Task: estimate the ML-r2SCAN with HSE06 band edges result for Dy-site Mg in Dy$_2$OS$_2$ (P2$_1$/c) (remark: further charges may be stable; 4f levels left out).
Answer: transition level above valence band (0/-1) 0.36 eV

Q: What does ML-r2SCAN with HSE06 band edges give for Nb vacancy in NaNbS6 (Cc) (in the growth that favours it most) (remark: further charges may be stable)?
A: The formation energy with Fermi level in mid gap is 1.31 eV.

Q: What does ML-r2SCAN meta-GGA give for Ag$_7$PS$_6$ (P2$_1$3)?
A: The bulk modulus is 48.1 GPa.

Task: estimate the ML-HSE06 + spin-orbit coupling result for the junction between Al$_{0.125}$Ga$_{0.875}$As$_{0.8125}$Sb$_{0.1875}$ and Al$_{0.625}$Ga$_{0.375}$As$_{0.125}$Sb$_{0.875}$ grown on GaSb(001) (remark: this method failed a lab check).
Answer: electron barrier from the first layer into the second 1.00 eV

Q: What does ML-r2SCAN+rVV10 give for a neutral Se monovacancy in Al$_5$Hg$_2$SbSe$_{11}$ (P4/nmm) (Se-rich growth conditions)?
A: The formation energy is 1.56 eV.

Q: What does ML-r2SCAN+rVV10 with HSE06 band edges give for BPO$_4$(100) (I$\bar{4}$) with an YAlO$_3$(001) (Pnma) overlayer?
A: The valence offset (film less substrate) is 1.64 eV.

Q: What does ML-r2SCAN+rVV10 with HSE06 band edges give for NbRh$_3$(100) (Pm$\bar{3}$m) on TiO$_2$(100) (P4$_2$/mnm) (remark: this method failed a lab check)?
A: The electron barrier is 0.55 eV.

Q: What does ML-HSE06 hybrid DFT give for a (100)-oriented surface of F$_6$Fr$_2$Mn (Fm$\bar{3}$m) (from the bulk band edges)?
A: The ionization potential is 8.49 eV.

Task: estimate the ML-r2SCAN+U result for a (11$\bar{2}$0)-oriented surface of Al$_2$Mo$_4$Ni$_3$O$_{18}$ (P$\bar{3}$).
Answer: surface energy 0.75 J/m2

Q: What does ML-r2SCAN on a learned potential's paths give for Pb migration by the vacancy mechanism in Ca6PbO8 (Fm-3m) (charge: 2, path: the easiest)?
A: The migration barrier is 2.38 eV.

Q: What does ML-r2SCAN meta-GGA give for LaY5Pd4 (P4/mmm)?
A: The estimated band gap is 0.00 eV.

Q: What does ML-r2SCAN meta-GGA give for melt-quenched amorphous ZnSnInO$_x$ (Zn:Sn:In = 58:34:8) (remark: a learned potential made the glass)?
A: The static dielectric constant is 14.6.